# Surrogate-model predictions for real and hypothetical materials (not first-principles results)

ML-r²SCAN gives AlGaN$_2$(000$\bar{1}$) with a RhPb$_2$ overlayer an interfacial energy per unit area (γ$_{int}$) of 2.0 J m⁻².

ML-r²SCAN gives the (0001) TlOsF$_6$ surface (R$\bar{3}$m, rhombohedral) (from the bulk band edges) an E$_{vac}$ − E$_{VBM}$ of 7.4 eV.

an ML model of a learned potential gives amorphous silicon strontium oxynitride (Sr/(Si+Sr) = 0.45, N/(N+O) = 0.32) a density (d) of 3.6 g/cm3.

ML-r²SCAN gives Au$_3$Fe on top of HfO$_2$ (remark: a learned potential made the glass; this method failed a lab check) an effective work function of 4.7 eV.

ML-HSE gives CaPIrB$_2$ (Cccm, orthorhombic) a predicted E$_g$ of 0.0 eV.

ML-r²SCAN gives Y$_2$MgZn$_8$ (P$\bar{6}$2m, hexagonal) a modulus of rigidity (G) of 36 GPa.

ML-r2SCAN+rVV10 predicts that the (001) Ba$_2$PtP$_2$ surface (C2/m, monoclinic) has a specific surface energy of 0.6 J m⁻².

ML-r²SCAN predicts that the (001) B$_3$As$_2$P surface (Imm2, orthorhombic) has a specific surface energy of 1.8 J m⁻².

ML-r²SCAN gives Mg7In (I4/mmm) a B$_0$ of 41 GPa.

ML-HSE gives the (211) Na$_2$CaP$_4$O$_{12}$ surface (P4/nbm, tetragonal) (from the bulk band edges) an E$_{vac}$ − E$_{VBM}$ of 8.9 eV.

ML-r²SCAN gives the (102) surface of Hf2TaO5N (I41md) a specific surface energy of 1.3 J m⁻².

ML-r2SCAN+rVV10 gives Cs$_3$Tb$_2$Br$_9$ (R$\bar{3}$c, rhombohedral) an electron effective mass m* of 3 m_e.